Learned estimates of DFT results for known or invented materials:

Calculations on amorphous S15Sb21Te51Se13 with an ML model of a learned potential yield a specific mass of 5.37 g/cm3.

With an ML model of a learned potential, we obtain for amorphous Si0.73Y0.27O1.03N0.56 a specific mass of 3.41 g/cm3.

Calculations on amorphous Ge8Si8Se84 (at.%) with an ML model of a learned potential yield a specific mass of 3.79 g/cm3.

Calculations on amorphous Ge6Si12As26Se56 (at.%) with an ML model of a learned potential yield a specific mass of 3.79 g/cm3.

Calculations on amorphous As66Se28S6 (at.%) with an ML model of a learned potential yield a specific mass of 4.25 g/cm3.

With an ML model of a learned potential, we obtain for amorphous Sc16Ge34Te41S9 (at.%) a specific mass of 4.88 g/cm3.

Calculations on amorphous Ge20Si29As30Se21 (at.%) with an ML model of a learned potential yield a specific mass of 4.09 g/cm3.

Calculations on amorphous Al45La30Si17Ta8 oxide with an ML model of a learned potential yield a specific mass of 4.51 g/cm3.

Calculations on amorphous La2O3–Al2O3–GeO2 (29.7 mol% La2O3, 26.6 mol% Al2O3, 43.8 mol% GeO2) with an ML model of a learned potential yield a specific mass of 4.59 g/cm3.

Calculations on amorphous Si66Al34 oxynitride with 16% N with an ML model of a learned potential yield a specific mass of 2.54 g/cm3.

With an ML model of a learned potential, we obtain for amorphous Si0.74Y0.26O1.63N0.16 a specific mass of 3.08 g/cm3.

With an ML model of a learned potential, we obtain for amorphous Si75Ti25 oxynitride with 40% N a specific mass of 2.94 g/cm3.

With an ML model of a learned potential, we obtain for amorphous As15Sb15Te70 (at.%) a specific mass of 5.86 g/cm3.

With an ML model of a learned potential, we obtain for amorphous Si75Sc15Al10 oxynitride with 16% N a specific mass of 2.60 g/cm3.

With an ML model of a learned potential, we obtain for amorphous Ti0.59Si0.28Sr0.13O1.48N0.26 a specific mass of 3.83 g/cm3.

Calculations on amorphous Si63Mg37 oxynitride with 20% N with an ML model of a learned potential yield a specific mass of 2.65 g/cm3.

Calculations on amorphous As88Sc12 oxide with an ML model of a learned potential yield a specific mass of 3.53 g/cm3.

Calculations on amorphous Al2O3–SiO2–Sc2O3 (32.6 mol% Al2O3, 51.9 mol% SiO2, 15.6 mol% Sc2O3) with an ML model of a learned potential yield a specific mass of 2.80 g/cm3.

Calculations on amorphous As24Sb26Ge9Te25Se16 with an ML model of a learned potential yield a specific mass of 5.39 g/cm3.

Calculations on amorphous Ga10Ge21S69 (at.%) with an ML model of a learned potential yield a specific mass of 2.57 g/cm3.

Calculations on amorphous SiO2–Al2O3–SrO–Ta2O5 (65.9 mol% SiO2, 16.2 mol% Al2O3, 14.4 mol% SrO, 3.6 mol% Ta2O5) with an ML model of a learned potential yield a specific mass of 2.96 g/cm3.

With an ML model of a learned potential, we obtain for amorphous MgO–SiO2–Al2O3 (58.1 mol% MgO, 30.2 mol% SiO2, 11.7 mol% Al2O3) a specific mass of 2.76 g/cm3.

With an ML model of a learned potential, we obtain for amorphous Ga23Ge11Si43As23 (at.%) a specific mass of 4.26 g/cm3.

Calculations on amorphous Ga7Ge14Se65S14 (at.%) with an ML model of a learned potential yield a specific mass of 3.85 g/cm3.